Machine-learning estimates, not calculations

Crystal  Method  Remark  Result
cubic ScNiBi(110) grown on monoclinic PbTi3O7(100)  ML-predicted r2SCAN+rVV10  -  interface separation energy 1.19 J m-2
cubic BaSnO3(110) grown on cubic TlBr(110)  ML-predicted r2SCAN+rVV10  -  interface separation energy 0.95 J m-2
hcp Er(0001) grown on cubic BeSe(110)  ML-predicted r2SCAN+rVV10  this method failed a lab check: work of separation  interface separation energy 1.58 J m-2
P4/nmm InBi(102) on P6/mmm MgB2(10-10)  ML-predicted r2SCAN+rVV10  -  interface separation energy 1.25 J m-2
orthorhombic TlAgTe(100) grown on hexagonal MoTe2(0001)  ML-predicted r2SCAN+rVV10  -  interface separation energy 0.31 J m-2
tetragonal SnO2(100) grown on orthorhombic Na2PtO2(010)  ML-predicted r2SCAN+rVV10  -  interface separation energy 1.14 J m-2
tetragonal BaNb4O6(001) grown on orthorhombic PdGe(011)  ML-predicted r2SCAN+rVV10  -  interface separation energy 1.08 J m-2
CsCl-type TbZn(110) grown on L12 ScRh3(111)  ML-predicted r2SCAN+rVV10  -  interface separation energy 3.44 J m-2
orthorhombic Cr3C2(001) grown on orthorhombic ZrGe2(010)  ML-predicted r2SCAN+rVV10  -  interface separation energy 4.27 J m-2
δ-Ni2Si(001) grown on hexagonal Pr(0001)  ML-predicted r2SCAN+rVV10  -  interface separation energy 3.37 J m-2
cubic TiRu(110) grown on perovskite GdGaO3(100)  ML-predicted r2SCAN+rVV10  this method failed a lab check: work of separation  interface separation energy 2.86 J m-2
orthorhombic Ta5B6(111) grown on hexagonal Dy(10-10)  ML-predicted r2SCAN+rVV10  -  interface separation energy 3.55 J m-2
cubic RhSi(110) grown on cubic InSb(110)  ML-predicted r2SCAN+rVV10  this method failed a lab check: work of separation  interface separation energy 1.32 J m-2
Fm-3m Ni(110) on Pnma NiSi(001)  ML-predicted r2SCAN+rVV10  -  interface separation energy 4.51 J m-2
cubic Ni3Ge(100) grown on monoclinic ScNbO4(110)  ML-predicted r2SCAN+rVV10  this method failed a lab check: work of separation  interface separation energy 1.58 J m-2
orthorhombic Ti3B4(001) grown on tetragonal MoO2(100)  ML-predicted r2SCAN+rVV10  -  interface separation energy 2.8 J m-2
Pt(111)/Ni2Si(100) interface  ML-predicted r2SCAN+rVV10  this method has passed no lab check, and failed one on pairs that react  work of interfacial separation per unit area 3.98 J m-2
β′-NbRu(111) grown on cubic ScPtSb(110)  ML-predicted r2SCAN+rVV10  this method failed a lab check: work of separation  interface separation energy 3.21 J m-2
orthorhombic PtGe2(110) grown on monoclinic Ba2ZnO3(001)  ML-predicted r2SCAN+rVV10  this method failed a lab check: work of separation  interface separation energy 1.06 J m-2
C15 ZrW2(110) grown on cubic RbI(110)  ML-predicted r2SCAN+rVV10  this method failed a lab check: work of separation  interface separation energy 0.74 J m-2
tetragonal ZnGeP2(101) grown on tetragonal ZnCN2(110)  ML-predicted r2SCAN+rVV10  -  interface separation energy 0.73 J m-2
cubic Li2Te(110) grown on tetragonal SnO2(110)  ML-predicted r2SCAN+rVV10  -  interface separation energy 0.9 J m-2
Ti(0001)/Mo-ended MoB2(0001) interface  ML-predicted r2SCAN+rVV10  this method has passed no lab check, and failed one on pairs that react  work of interfacial separation per unit area 4.75 J m-2
F-43m ScPdSb(100) on F-43m DyNiSb(100)  ML-predicted r2SCAN+rVV10  -  interface separation energy 2.64 J m-2
trigonal BaZnO2(01-12) grown on 1:2 ordered perovskite Ba3MgNb2O9(10-12)  ML-predicted r2SCAN+rVV10  -  interface separation energy 2.05 J m-2
Ca(001)/OsO2(101) interface  ML-predicted r2SCAN+rVV10  this method has passed no lab check, and failed one on pairs that react  work of interfacial separation per unit area 2.95 J m-2
bcc Cs(100) grown on tetragonal AgGaSe2(101)  ML-predicted r2SCAN+rVV10  this method failed a lab check: work of separation  interface separation energy 1.12 J m-2
orthorhombic Ta3S2(010) grown on tetragonal Cu2ZnGeSe4(001)  ML-predicted r2SCAN+rVV10  this method failed a lab check: work of separation  interface separation energy 0.38 J m-2
I4/mmm HfH2(101) on P63/mmc Ti2GaN(0001)  ML-predicted r2SCAN+rVV10  -  interface separation energy 3.46 J m-2
tetragonal Ba2Nb5O9(001) grown on Pu2C3-type Y2C3(100)  ML-predicted r2SCAN+rVV10  -  interface separation energy 1.94 J m-2
fcc Pt(100) grown on cubic ScSb(100)  ML-predicted r2SCAN+rVV10  -  interface separation energy 3.3 J m-2
TiSi2(111) (Fddd) grown on rhombohedral PdCoO2(0001)  ML-predicted r2SCAN+rVV10  -  interface separation energy 4.78 J m-2